None of the values below was calculated or measured; each is a machine-learned estimate of what the named method would yield. Some random noise has been added.

Applied to tantalum at an interstitial site in the interfacial region of Ni2Ge/Si(110) (remark: an idealized interface), ML-predicted r2SCAN gives the best-site segregation energy (interface minus semiconductor interior) as -2.8 eV.
For phosphorus on the Si sublattice at an interface site in the YSb (rock salt)/Si(111) stack (remark: an idealized interface), ML-predicted r2SCAN gives the bulk-to-interface segregation energy as -2.1 eV.
For Re on SiGe(110) with bismuth occupying one Si site at the interface (remark: an idealized interface), the segregation energy (dopant energy at the best interface site minus that inside the semiconductor) expected from ML-predicted r2SCAN is -1.1 eV.
Question: For the P_Si substitutional defect at the SiGe(001) face beneath a layer of C49-TiSi2 (remark: an idealized interface), what is the segregation energy per dopant atom in ML-predicted r2SCAN? Answer: about -2.13 eV.
According to ML-predicted r2SCAN, the interface segregation energy (referenced to the dopant inside the semiconductor, negative if the best interface site attracts it) for hydrogen at an interstitial site at the Ge(001) face beneath a layer of ScSi (remark: an idealized interface) equals -2.2 eV.
The ML-predicted r2SCAN prediction for the segregation energy (energy change on moving the dopant from inside the semiconductor to its most stable interface site) of a single copper interstitial at the boundary between Si(110) and a film of ZrMo2 (remark: an idealized interface) is about -2.3 eV.
The short answer is that the ML-predicted r2SCAN solute segregation energy (energy with the dopant at its preferred interface site less that with it in the semiconductor) for sulfur at a site normally held by Si placed at the a-Sc0.9Al0.1O1.5-on-Si(001) interface (remark: an idealized interface; a learned potential made the glass) is -1.2 eV.
The ML-predicted r2SCAN result for the interfacial dopant segregation energy of an extra chromium atom between lattice sites in the interfacial region of a-Al0.6Nd0.4O1.5/Si(001) (remark: an idealized interface; a learned potential made the glass) is about 0.5 eV.
The ML-predicted r2SCAN number for the energy of segregation (dopant at the optimal interface site minus dopant in the semiconductor) of a single boron atom replacing Ge at the boundary between Ge(001) and a film of Sr (remark: an idealized interface) is -0.2 eV.
System: selenium substituting for Si where Mo3P meets Si(111) (remark: an idealized interface); functional: ML-predicted r2SCAN; segregation energy (energy change on moving the dopant from inside the semiconductor to its most stable interface site): -2.1 eV.
When an interface between a-AlO1.29N0.14 and Si(001) containing gallium occupying one Si site (remark: an idealized interface; a learned potential made the glass) is treated with ML-predicted r2SCAN, the interface segregation energy (referenced to the dopant inside the semiconductor, negative if the best interface site attracts it) is 0.1 eV.
